Calculated results with some random noise added

Calculations on the La-Sc pair (La_Hf–Sc_Hf) in ferroelectric orthorhombic hafnium oxide with approximate HSE06 (remark: the host may rearrange around La_Hf–Sc_Hf(0)) yield a binding energy (> 0 is attractive) for (La_Hf–Sc_Hf)^× formed from La_Hf^× + Sc_Hf^× of 1 eV.

With approximate HSE06, we obtain for N on C's site next to interstitial N in 4H-SiC in P63mc (remark: N_i can rearrange into a lower defect) a binding energy (> 0 is attractive) for (N_C–N_i)^× formed from N_C^• + N_i′ of 1.63 eV.

With approximate HSE06, we obtain for a vacancy of Si next to interstitial H in diamond cubic Si in Fd-3m a binding energy (> 0 is attractive) for (V_Si–H_i)′ formed from V_Si^× + H_i′ of 2.56 eV.

With approximate HSE06, we obtain for Ti on Hf's site next to Y on Hf's site in HfZrO4 in Pc (an ordered alloy) a binding energy (> 0 is attractive) for (Ti_Hf–Y_Hf)^× formed from Ti_Hf^× + Y_Hf^× of 0.07 eV.